Estimates from a network trained on simulations

ML-r²SCAN gives monoclinic EuV2 in C2/m, no. 12 an estimated SOC-corrected band gap of 0.00 eV. ML-r²SCAN gives tetragonal Nb2Ni2Au4B in I4/mmm, no. 139 a Poisson's ratio of 0.389. ML-r²SCAN predicts that tetragonal ScAg2 in I4/mmm, no. 139 has a reflectivity at 633 nm of 49.8 %. ML-r2SCAN shifted to the HSE06 gap predicts that monoclinic InAl2S4 in P21/c, no. 14 has a direct absorption edge (α = 1 μm⁻¹) of 3.31 eV. ML-r²SCAN gives tetragonal Pd9MnSb2 in P4/mmm, no. 123 a ratio of absorption cross-section to particle volume for a small sphere suspended in water at wavelengths of 700 to 1350 nm of 3.12 μm²/μm³. ML-r²SCAN predicts that hexagonal Sc3Ru3MnP2 in P-62m, no. 189 has a T_Debye of 498 K. ML-r²SCAN predicts that orthorhombic InZnSi in Pmmn, no. 59 has a reflectivity at 550 nm of 70.2 %. ML-r2SCAN+U and HSE06 predicts that tetragonal ErCrO4 in I4122, no. 98 has an intensity of the strongest IR band of 2117 km/mol.